Estimated by a model fitted to DFT

crystal, method, remark, W_sep [J m⁻²]
hexagonal Tl(10-11)/hexagonal C(0001) junction, estimated r2SCAN+rVV10, -, 0.39
F-43m HfPdSn(110) on F-43m GaSb(110), estimated r2SCAN+rVV10, -, 2.37
cubic ZnTe(111)B/trigonal BaMg2P2(0001) junction, estimated r2SCAN+rVV10, -, 0.88
cubic Sc3InN(110)/cubic ThGe(100) junction, estimated r2SCAN+rVV10, -, 1.7
cubic YMg(111)/cubic BaS(100) junction, estimated r2SCAN+rVV10, this method failed a lab check: work of separation, 1.07
cubic TiN(100)/rhombohedral RbLuS2(10-14) junction, estimated r2SCAN+rVV10, this method failed a lab check: work of separation, 0.67
cubic Al(110)/orthorhombic YGe3(010) junction, estimated r2SCAN+rVV10, -, 2.22
orthorhombic ZrSi(010)/tetragonal BiOI(001) junction, estimated r2SCAN+rVV10, this method failed a lab check: work of separation, 0.24
cubic LuMg(110)/tetragonal Cu2CdGeTe4(001) junction, estimated r2SCAN+rVV10, this method failed a lab check: work of separation, 1.95
R-3m Sb2Te3(0001) on Pnnm RuP2(001), estimated r2SCAN+rVV10, -, 1.02
Pt(111) bonded to Ta2C(01−12), estimated r2SCAN+rVV10, "this method has passed no lab check, and failed one on pairs that react", 5.04
P-3m1 Sc2C(01-11) on Pnnm CuSe2(001), estimated r2SCAN+rVV10, -, 3.09